Machine-learning estimates, not calculations

| compound | symmetry | system | method | remark | result |
|---|---|---|---|---|---|
| wurtzite GaN | - | complex of substitutional tin on the gallium sublattice and a F_i interstitial | surrogate HSE06 | - | energy released by the reaction Sn_Ga(+1) + F_i(+1) → Sn_Ga–F_i(+2) -0.59 eV |
| anatase TiO2 | - | aluminum at a titanium site paired with iodine replacing an oxygen atom | surrogate HSE06 | shallow levels aren't counted | +4/+2 charge-state transition energy above the VBM 0.98 eV |
| 4H-SiC | - | Te on the C sublattice immediately neighbouring the Sr-on-C substitution | ML-HSE06 | shallow levels aren't counted | transition level below conduction band (+1/0) 1.41 eV |
| zinc-blende GaP | F-43m | C at a Ga site paired with Cd on the Ga site | ML-HSE06 | shallow levels aren't counted | transition level above valence band (-1/-2) 2 eV |
| hafnon, HfSiO4 | - | nearest-neighbour configuration of Lu substituting for Hf and Se occupying one O site | ML-estimated HSE06 | shallow levels aren't counted | depth of the +4/+3 level below the CBM 7.23 eV |
| α-Al2O3 | R-3c | Nb_Al-Zr_Al pair | surrogate HSE06 | - | binding energy in the neutral charge state 1.24 eV |
| HfO2 | P21/c | C in interstitial configuration carrying total charge +2, monoclinic | ML-r2SCAN | - | migration barrier 1.44 eV |
| litharge-type SnO | - | nearest-neighbor pair of Si replacing a Sn atom and an O atom occupying a Sn site | ML-estimated HSE06 | - | defect-pair binding energy for O_Sn(0) + Si_Sn(0) → O_Sn–Si_Sn(0) 0.22 eV |
| wurtzite ZnO | - | one Ti atom in place of a host Zn atom and an interstitial Zn atom side by side | surrogate HSE06 | - | binding energy (positive if they attract) (Ti_Zn(+1) + Zn_i(+2) → Ti_Zn–Zn_i(+3)) -0.87 eV |
| β-Ga2O3 | - | Cu_i interstitial beside an extra, interstitial Cu atom | ML-estimated HSE06 | - | pair binding energy (Cu_i(+1) + Cu_i(+1) → Cu_i–Cu_i(+2)) -0.02 eV |
| cubic Y2O3 | Ia-3 | Ca on the Y site next to a Lu atom occupying an Y site | ML-HSE06 | - | binding energy (positive if they attract) (Fermi level at mid-gap) 0.05 eV |
| alpha-quartz SiO2 | P3221 | nearest-neighbor pair of lithium substituting for silicon and barium on the silicon site | surrogate HSE06 | - | defect-pair binding energy for Ba_Si(0) + Li_Si(0) → Ba_Si–Li_Si(0) 4.58 eV |
| alpha-quartz GeO2 | - | nearest-neighbor pair of P on the Ge site and Lu in place of one Ge atom | surrogate HSE06 | - | binding energy with pair and constituents neutral 5.05 eV |
| diamond | - | S_C-Na_i pair | estimated HSE06 | - | binding energy (positive if they attract) (Fermi level at mid-gap) -0.2 eV |
| monoclinic ZrO2 | P21/c | Na_Zr-P_O complex | surrogate HSE06 | - | complex binding energy for total charge -2 1.43 eV |
| Si | Fd-3m | vacancy-mediated C diffusion, diamond-cubic, on Si's site, paired with a vacancy of Si, charge -1 | ML-r2SCAN | - | diffusion barrier 2.62 eV |
| MgO | Fm-3m | Na at a site normally held by Mg adjacent to one C atom in place of a host O atom | surrogate HSE06 | shallow levels aren't counted | -1/-2 level below the conduction band minimum 2.4 eV |
| InGaZnO4 | P2/m | substitutional S on the O site immediately neighbouring substitutional Mn on the Zn site, an ordered alloy | ML-HSE06 | - | binding energy (positive if they attract) (Mn_Zn(0) + S_O(+2) → Mn_Zn–S_O(+2)) 0.35 eV |
| LiTaO3 | - | Pd_i in charge state +2, rhombohedral | ML-HSE06 | - | diffusion barrier 1.9 eV |
| zinc-blende InP | - | 1NN complex of substitutional N on the P site with the Co interstitial | ML-estimated HSE06 | - | binding energy (positive if they attract) (Fermi level at the conduction band's bottom) 0.16 eV |
| germanium | - | Sb_Ge with a neighbouring V_Ge, q = -1 | ML-r2SCAN | - | long-range migration barrier 1.05 eV |
| wurtzite AlN | P63mc | substitutional Li on the Al site immediately neighbouring the Fe-on-Al substitution | ML-estimated HSE06 | - | binding energy when E_F lies at the conduction band's bottom -1.01 eV |
| bulk hexagonal BN | - | F on N's site next to Y on B's site | ML-estimated HSE06 | - | energy lowering upon pairing, F_N(0) + Y_B(0) → F_N–Y_B(0) 2.79 eV |
| HfZrO4 | Pc | In on Zr's site next to interstitial O, an ordered alloy | ML-predicted HSE06 | shallow levels aren't counted | transition level above valence band (-1/-3) 2.41 eV |
| zinc-blende GaSb | F-43m | Cl atom at an interstitial site beside a vacant Sb site | ML-estimated HSE06 | - | energy lowering upon pairing, v_Sb(-1) + Cl_i(-1) → v_Sb–Cl_i(-2) 1.21 eV |
| β-Si3N4 | - | nearest-neighbour pair of Zn occupying one Si site and Hf occupying one Si site | estimated HSE06 | shallow levels aren't counted | transition level above valence band (-2/-3) 5.76 eV |
| 2H-WSe2 | P63/mmc | Cl-on-Se substitution as a nearest neighbour of a single F atom replacing Se | estimated HSE06 | shallow levels aren't counted | +2/+1 level relative to the VBM 0.51 eV |
| zinc-blende SiGe | - | vanadium in an interstitial position next to Sb replacing Si, an ordered alloy | ML-hybrid DFT (HSE06) | shallow levels aren't counted | transition level below conduction band (+2/+1) 0.53 eV |